Surrogate-model predictions

| Formula | Theory | Remark | Ideal work of separation [J/m^2] |
|---|---|---|---|
| tetragonal SrMoO$_{4}$(001)/ferroelectric orthorhombic HfO$_{2}$(100) | ML-estimated r²SCAN+rVV10 | - | 1.49 |
| CoAl(110) on top of TiO$_{2}$(110) (brookite type) | ML-estimated r²SCAN+rVV10 | this method failed a lab check: a work of adhesion's change between two substrates | 1.05 |
| cubic ScNiBi(110)/tetragonal CdSnAs$_{2}$(110) | ML-estimated r²SCAN+rVV10 | - | 1.88 |
| pyrite-type RuTe$_{2}$(110)/cubic GaSb(110) | ML-estimated r²SCAN+rVV10 | - | 1.1 |
| hexagonal LiPd(10$\bar{1}$0)/tetragonal TeO$_{2}$(100) | ML-estimated r²SCAN+rVV10 | this method failed a lab check: work of separation | 1.96 |
| monoclinic Ir$_{4}$Si$_{5}$(10$\bar{1}$)/orthorhombic Pt$_{2}$Ge$_{3}$(100) | ML-estimated r²SCAN+rVV10 | - | 3.01 |
| hexagonal TaB$_{2}$(0001)/orthorhombic Ti$_{6}$Ge$_{5}$(110) | ML-estimated r²SCAN+rVV10 | - | 4.67 |
| tetragonal TiAl(101)/cubic Sr$_{3}$SnO(100) | ML-estimated r²SCAN+rVV10 | - | 1.73 |
| P4/mbm RbAlF4(001) on I4/mmm CsAuCl3(001) | ML-estimated r²SCAN+rVV10 | - | 0.19 |
| Pnma NiSi(001) on I4/mmm TiGa3(112) | ML-estimated r²SCAN+rVV10 | - | 2.65 |
| trigonal Ni$_{2}$In$_{3}$(0001)/cubic Ir(110) | ML-estimated r²SCAN+rVV10 | - | 4.07 |
| cubic TiN(100)/cubic SnTe(100) | ML-estimated r²SCAN+rVV10 | this method failed a lab check: work of separation | 0.71 |
| Pm-3m TiTc(111) on Pnma CsPbBr3(010) | ML-estimated r²SCAN+rVV10 | this method failed a lab check: work of separation | 1.69 |
| cubic Si(100)/tetragonal ZnSiAs$_{2}$(100) | ML-estimated r²SCAN+rVV10 | - | 1.68 |
| NaTl-type LiGa(110)/cubic CsPbBr$_{3}$(100) | ML-estimated r²SCAN+rVV10 | this method failed a lab check: work of separation | 0.78 |
| tetragonal WB(001)/rhombohedral GeTe(11$\bar{2}$0) | ML-estimated r²SCAN+rVV10 | this method failed a lab check: work of separation | 1.51 |